# ML estimates (not calculations)

ML-r²SCAN run on Ga2Sr3P4 (space group C2/c) finished: static dielectric constant = 16.7
ML-r²SCAN run on FeCo3Si4Ni2P8 (space group Cmce) finished: E_form = -0.43 eV/atom